Estimated by a model fitted to DFT

compound  functional  remark  ideal work of separation [J m⁻²]
CaF2-type NiSi2 (110) grown on cubic Co2MnSi (110)  ML-estimated r²SCAN+rVV10  -  4.03
orthorhombic Ni3B (001) grown on cubic YH2 (111)  ML-estimated r²SCAN+rVV10  -  2.7
P4/mcc NbTe4(100) on I-42d CuAlSe2(110)  ML-estimated r²SCAN+rVV10  this method failed a lab check: work of separation  0.34
orthorhombic TiGe2 (010) grown on tetragonal Sn (100)  ML-estimated r²SCAN+rVV10  -  1.3
NiAl (110)/bixbyite-structured Y2O3 (110) interface  ML-estimated r²SCAN+rVV10  this method failed a lab check: a work of adhesion's change between two substrates  1.29
D8m W5Si3 (100) grown on tetragonal TaO2 (100)  ML-estimated r²SCAN+rVV10  -  1.57
cubic BaSnO3 (110) grown on cubic Sc4C3 (110)  ML-estimated r²SCAN+rVV10  -  2.94
tetragonal Ta2Ni (110) grown on rhombohedral BaSnF6 (11-20)  ML-estimated r²SCAN+rVV10  this method failed a lab check: work of separation  3
orthorhombic antiperovskite Ba3GeO (010) grown on cubic MgS (100)  ML-estimated r²SCAN+rVV10  -  0.74
orthorhombic CaTiO3 (001) grown on cubic Rb2Se (110)  ML-estimated r²SCAN+rVV10  -  0.79
trigonal Pr2O3 (0001) grown on triclinic Mg2V2O7 (001)  ML-estimated r²SCAN+rVV10  -  1.4
cubic Ir (111) grown on tetragonal Cu2CdGeSe4 (001)  ML-estimated r²SCAN+rVV10  this method failed a lab check: work of separation  1.51
orthorhombic NbB (010) grown on half-Heusler YPtSb (110)  ML-estimated r²SCAN+rVV10  this method failed a lab check: work of separation  2.95
hexagonal Mo2GaC (0001) grown on body-centered cubic Nb (111)  ML-estimated r²SCAN+rVV10  -  4.76
Tl (0001)/B-type pentoxide-structured Nb2O5 (100) interface  ML-estimated r²SCAN+rVV10  this method failed a lab check: a work of adhesion's change between two substrates  0.55
cubic Fe (100) grown on cubic SrSe (100)  ML-estimated r²SCAN+rVV10  this method failed a lab check: work of separation  0.84